These calculated values have been blurred a little, so none is exact.

Approximate HSE06 puts the binding energy (positive if they attract) (Si_B(+1) + Si_B(+1) + e⁻ → Si_B–Si_B(+1)) for the complex formed by Si on the B site and Si on the B site in cubic BAs at about 0.2 eV.
Here the electron barrier from the first layer into the second for a Zn0.3125Cd0.6875S0.4375Te0.5625/ZnTe heterostructure, strained to ZnTe (001) is given by approximate HSE06 with spin–orbit coupling as 0.92 eV.
For the valence offset (film less substrate) for the Bi2In4S9(100) (P21/m)/Na2S5(011) (Pnma) heterojunction, the approximate r2SCAN+rVV10 with HSE06 band edges value is -1.70 eV.
Going by approximate r2SCAN, the segregation energy (from the interior of GaAs) for the In0.25Ga0.75As/GaAs(001) heterojunction with an interfacial P_As defect (1.56 x 10^14 cm^-2) should be about 0.03 eV.
The approximate r2SCAN+rVV10 with HSE06 band edges data give the hole barrier from the lower sheet into the upper for the Mo0.5W0.5Se2/WTeS vdW heterojunction (remark: this method failed a lab check: barrier for holes) as -0.59 eV.
The approximate r2SCAN number for the metastable transition level above valence band (+8/+7) of C on O's site next to a vacancy of O in HfZrO4 (Pc, an ordered alloy) (remark: the host may rearrange around C_O–v_O(+8); C_O–v_O(+8) may not be converged) is about 2.50 eV.
When the complex formed by Hf on the Ga site and N on the O site in β-Ga2O3 is treated with approximate HSE06, the binding energy (positive if they attract) (Fermi level at mid-gap) is about -0.1 eV.
Evaluating the hole barrier for the crystalline TaN/amorphous HfO2 interface, with 4.5 O/nm² at the interface (remark: a learned potential made the glass; doubtful) with approximate r2SCAN with HSE06 band edges gives 2.21 eV.
[approximate r2SCAN] The segregation energy per defect for the Cu Σ13(510) GB with segregated S (interstitial site 1) and two host vacancies (loose and tight sites) is about -1.06 eV.
Next is Si-site Sb at the junction of amorphous Ti0.50Si0.50 with Si (sample no. 23, layer 2, site no. 4, local environment: 2 Ti, 3 Si), where approximate r2SCAN (VASP, unrelaxed) puts the shift of the electron barrier at -0.21 eV.
Note on the complex formed by La on the Hf site and La on the Hf site in monoclinic HfO2 (P21/c) (remark: the host may rearrange around La_Hf–La_Hf(0)): binding energy (positive if they attract) (between neutral defects) with approximate HSE06 is about 0.6 eV.
In this work, the transition level above valence band (+2/0) for Nb on Hf's site next to interstitial N in monoclinic HfO2 (P21/c) (remark: Nb_Hf–N_i can rearrange into a lower defect) at the approximate r2SCAN level is about 1.24 eV.
The entry for the SnSe2/HfSeS vdW heterojunction (remark: this method failed a lab check: barrier for holes) records the approximate r2SCAN+rVV10 with HSE06 band edges hole barrier from the lower sheet into the upper as about 0.68 eV.
